{"formula": "amorphous Ge60Sb16Se24", "xc": "ML-r2SCAN+rVV10", "remark": "a learned potential made the glass", "formation energy [eV/atom]": 0.05}
{"formula": "cubic NbRuSb(100) on cubic ZrOS(100)", "xc": "ML-r2SCAN+rVV10 with HSE06 band edges", "valence offset (film less substrate) [eV]": 1.86}
{"formula": "rhombohedral Sr3P2O8(01-15) on a ferroelectric orthorhombic HfO2(210) substrate", "xc": "ML-r2SCAN+rVV10", "remark": "this method failed a lab check", "work of separation [J/m²]": 1.69}
{"formula": "H6 In1 O6 Rb3", "sg": "R-3c", "xc": "ML-r2SCAN meta-GGA", "hole mass [m_e]": 10.6}
{"formula": "In31 P32 V1", "sg": "P-43m", "case": "vanadium-on-indium antisite defect", "xc": "ML-r2SCAN+rVV10 with HSE06 band edges", "remark": "further charges may be stable", "transition level above valence band (+1/0) [eV]": 0.25}
{"formula": "Ba11 Bi12 K2 O37", "sg": "R3m", "xc": "ML-r2SCAN meta-GGA", "bulk modulus [GPa]": 113}
{"formula": "Au2 Ba3 Sn4", "sg": "C2/m", "case": "(001) surface", "xc": "ML-r2SCAN meta-GGA", "surface energy [J/m²]": 0.55}
{"formula": "mercury hydroxyfluoride", "sg": "Pmn21", "xc": "ML-r2SCAN meta-GGA", "formation energy [eV per atom]": -1.12}
{"formula": "Ce1 Hf1 N4 Th1", "sg": "Cmc21", "case": "(100) surface", "xc": "ML-r2SCAN meta-GGA", "ionization energy [eV]": 3.51}
{"formula": "bilayer Pt(OH)2", "xc": "ML-r2SCAN+rVV10", "remark": "this method failed a lab check", "work of separation [J/m²]": 0.723}
{"formula": "B1 Na3 P2", "sg": "P21/c", "case": "Sn_P, growth conditions most conducive to defect formation", "xc": "ML-r2SCAN with HSE06 band edges", "remark": "further charges may be stable", "formation energy with Fermi level in mid gap [eV]": 1.95}
{"formula": "Ca2 Mn2 O4 Se1", "sg": "Pnma", "xc": "ML-r2SCAN and HSE06", "static dielectric constant": 12.9}
{"formula": "Ba3 P3 Sn1", "sg": "P21/c", "case": "substitutional vanadium impurity at the tin site", "xc": "ML-r2SCAN+rVV10 with HSE06 band edges", "remark": "further charges may be stable", "transition level above valence band (+1/0) [eV]": 0.47}
{"formula": "Ge1 Ni2 S4 Zn1", "sg": "Pmn21", "case": "V_S, growth conditions most conducive to defect formation", "xc": "ML-r2SCAN with HSE06 band edges", "remark": "further charges may be stable", "formation energy with Fermi level in mid gap [eV]": 1.71}
{"formula": "amorphous Mg64Al27Sc9 oxide", "xc": "ML-HSE06 hybrid DFT", "remark": "a learned potential made the glass", "estimated gap with tail states [eV]": 4.64}
{"formula": "CeAgSeS", "sg": "R-3m", "xc": "ML-r2SCAN+rVV10", "electron effective mass [electron masses]": 5.8}
{"formula": "HfV3", "sg": "P4/nmm", "case": "(001) surface", "xc": "an ML model of the study of adsorption in HSE06+D4 (starting from r2SCAN's structures)", "adsorption energy of H by HSE06+D4 [eV]": -1.01}
{"formula": "amorphous Si23As8Sb7Te38S24", "xc": "ML-r2SCAN+D3", "remark": "a learned potential made the glass", "estimated gap without tail states [eV]": 1.58}
{"formula": "amorphous Al2O3-SiO2-TiO2 (molar ratio 29:46.5:24.5)", "xc": "ML-r2SCAN meta-GGA", "remark": "a learned potential made the glass", "formation energy [eV/atom]": -3.04}
{"formula": "B5 Cd1 O10 Rb3", "sg": "P21/c", "case": "(001) surface, from the bulk band edges", "xc": "ML-HSE06 hybrid DFT", "ionization energy [eV]": 6.31}
{"formula": "Al2 Si2 Sr1", "sg": "Pnma", "xc": "ML-r2SCAN meta-GGA", "plasma frequency [eV]": 0.96}
{"formula": "barium hexafluoroantimonate", "sg": "P-1", "case": "S_F", "xc": "ML-r2SCAN+rVV10 with HSE06 band edges", "remark": "further charges may be stable", "transition level above valence band (0/-1) [eV]": 5.87}
{"formula": "As1 Ga3 O12 Sb2", "sg": "Pnc2", "case": "V_O, growth conditions most conducive to defect formation", "xc": "ML-r2SCAN with HSE06 band edges", "remark": "further charges may be stable", "formation energy with Fermi level in mid gap [eV]": 0.11}
{"formula": "Li3 Mg2 O6 Ru1", "sg": "Aem2", "xc": "ML-r2SCAN meta-GGA", "remark": "without LO-TO splitting", "highest zone-center phonon [cm⁻¹]": 703}